Machine-learning estimates, not calculations

Within surrogate HSE06, one F atom in an interstitial position and the Li_i defect side by side in low quartz (SiO2) (remark: shallow levels aren't counted) is found to have a +1/0 ionization level above the VBM of 0.77 eV.
Within ML-HSE06, Y occupying one Zn site immediately neighbouring the C interstitial in wurtzite ZnO in P63mc is found to have a binding energy for E_F pinned at mid-gap of -0.27 eV.
Within ML-estimated r2SCAN, the interstitial As atom in charge state +1 in zinc-blende ZnSe is found to have a kinetic barrier to long-range diffusion of 0.57 eV.
O_Ti with a neighbouring V_Ti in TiC (rock-salt) was studied in ML-estimated r2SCAN, where its rate-limiting migration barrier equals 4.69 eV.
Within ML-HSE06, a single Al atom replacing Zr immediately neighbouring one W atom in place of a host Zr atom in monoclinic ZrO2 is found to have a charge-conserving binding energy for Al_Zr(-1) + W_Zr(-1) → Al_Zr–W_Zr(-2) of -0.07 eV.
Within surrogate HSE06, Mn on In's site next to Zr on In's site in InGaZnO4 in P2/m (an ordered alloy) is found to have a charge-neutral pair binding energy of 0.14 eV.
Na on Ti's site next to interstitial Li in rutile TiO2 in P42/mnm was studied in ML-HSE06 (remark: shallow levels aren't counted), where its charge transition level (0/-2) below the conduction band minimum equals 2.58 eV.
The Cu_i-Li_i pair in bixbyite In2O3 in Ia-3 was studied in ML-predicted HSE06, where its neutral-state association energy equals -0.1 eV.
Within ML-predicted HSE06, a complex of Ni occupying one Al site and Sc at a site normally held by Al at nearest-neighbour separation in α-Al2O3 is found to have a charge-conserving binding energy for Ni_Al(+2) + Sc_Al(0) → Ni_Al–Sc_Al(+2) of 0.09 eV.
The B_Ga-Ba_Ga complex in zinc-blende GaAs was studied in estimated HSE06, where its binding energy at E_F = mid-gap equals 0.42 eV.
Within estimated HSE06, a complex of a Li interstitial and an O atom at an interstitial site in monoclinic HfO2 (remark: shallow levels aren't counted) is found to have a +1/-1 level relative to the VBM of 2.12 eV.
Within ML-predicted r2SCAN, interstitially diffusing Se in the 0 charge state in Sc2O3 (bixbyite) is found to have a hopping barrier for long-range diffusion of 1.23 eV.